1. amorphous Ni40P38N18W4: ML-r²SCAN (remark: a learned potential made the glass) mass density (ρ) 5.8 g/cm³
2. LaSc3Al3BiO12 [C2/c]: ML-r²SCAN+rVV10 predicted E_gap 3.8 eV
3. Ti6Ga5Al [C2/m]: ML-r²SCAN ω_p 3.9 eV
4. Ca3InP3 [Pnma], Ba dopant on a Ca site: ML-HSE (remark: further charges may be stable) (+/0) level relative to the valence band maximum 0.0 eV
5. MgMo3S4 [P1]: ML-r²SCAN electronic dielectric permittivity ε_el (r2SCAN meta-GGA) 12
6. amorphous Te0.43Sb0.3Se0.19As0.08: ML-r²SCAN+rVV10 (remark: a learned potential made the glass) tensile modulus 20 GPa
7. bismuth phosphate (BiPO4) [P3121]: ML-HSE ion-clamped dielectric constant 3.5
8. Mn5Rh6Sn [Immm], (0 1 0) facet: ML-r²SCAN surface energy per unit area 2.0 J/m^2
9. ZrTc12Rh3 [Cm], (0 1 0) facet: ML-r²SCAN E_vac − E_F 4.4 eV
10. C13H16N2O2 [Cc]: ML-r²SCAN static relative permittivity 3.8
11. TaN(110)/monolayer α-In2Se3 (octahedral In down) contact: ML-r²SCAN+rVV10 with HSE06 band edges (remark: this method failed a lab check) n-type Schottky barrier height 0.1 eV
12. Gd2Al2Zn [Immm], (1 1 2) facet: ML-r²SCAN E_vac − E_F 3.6 eV
13. amorphous Se0.51S0.33Ge0.11Ga0.05: an ML model of a learned potential mass density (ρ) 3.4 g/cm³
14. BaOs in contact with a-ZrO2, with 7 O/nm² at the interface: ML-r²SCAN (remark: a learned potential made the glass; this method failed a lab check) effective work function 3.5 eV
15. Ti(0001) on a HfSiO4(101) substrate: ML-r²SCAN+rVV10 with HSE06 band edges n-type Schottky barrier height 2.5 eV
16. stack of two V2ZnSe6 monolayers: ML-r²SCAN+rVV10 (remark: this method failed a lab check) separation work 0.35 J/m^2
17. Zr3Zn3N [Fd-3m]: ML-r²SCAN ω_p 1.8 eV
18. Al13InGa3As17 [P1], interstitial Al diffusion, ion charge: 3, path: the easiest: ML-r²SCAN on a learned potential's paths diffusion barrier 1.1 eV
19. Mg3Ni2Zn4 [C2/m]: ML-r²SCAN shear modulus 36 GPa
20. TaNi2 on Cd2SeTe(001): ML-r²SCAN interfacial energy σ 1.1 J/m^2
21. amorphous Ge0.85Ta0.15O2.08: ML-r²SCAN (remark: a learned potential made the glass) ε(0) 7.1
22. Li4Mg8H28Os3Ru [P1]: ML-r²SCAN (remark: without LO-TO splitting) maximum zone-center phonon frequency (no LO-TO splitting) 2165 cm-1
23. Mo(110)/monolayer MoTe2 contact: ML-r²SCAN+rVV10 with HSE06 band edges (remark: this method failed a lab check) n-type Schottky barrier height 0.6 eV
24. quicklime (CaO) [Fm-3m], As dopant on an O site, in the growth that favours it most: ML-r²SCAN with HSE06 band edges (remark: further charges may be stable) midgap formation energy 4.3 eV
25. Cu2MnGeTe4 [Pmn21], (1 2 0) facet, from the bulk band edges: ML-r²SCAN IP 4.9 eV
26. Ga7PN8 [Cm]: ML-HSE06 with spin-orbit coupling where it matters, averaged at 300 K, over all directions direction-averaged hole mass from HSE06 1.3 m0
27. gallium(III) sulfide (Ga2S3) [Cc]: ML-r²SCAN static relative permittivity 9
28. Ac2ZrTiTl2S8 [P21/m]: ML-r²SCAN+rVV10 m_h* 0.8 m0
29. MnPd3Sb8 [C2/m], (2 0 -1) facet: an ML model of the study of adsorption in HSE06 (starting from r²SCAN's structures) E_ads of CO (HSE06) -0.5 eV
30. BaCuZr2O6 [I41/acd]: ML-HSE predicted E_gap 3.4 eV
31. Fm-3m Au(111)/R-3m Ba2Pd3O8(0001): ML-r²SCAN+rVV10 with HSE06 band edges (remark: this method failed a lab check) n-type Schottky barrier height 1.3 eV
32. Mo(110) on a V2O5(001) substrate: ML-r²SCAN+rVV10 with HSE06 band edges n-type Schottky barrier height 0.4 eV